Estimated by a model fitted to DFT

Within estimated HSE06, the nearest-neighbour pair of N at an interstitial site and a single Li interstitial in monoclinic HfO2 in P21/c is found to have a pair binding energy (Li_i(+1) + N_i(+3) → Li_i–N_i(+4)) of -0.15 eV.
Within ML-HSE06, a Si atom occupying a C site beside Cu replacing a C atom in 4H-SiC (remark: shallow levels aren't counted) is found to have a location of ε(+1/0) above the valence band edge of 0.98 eV.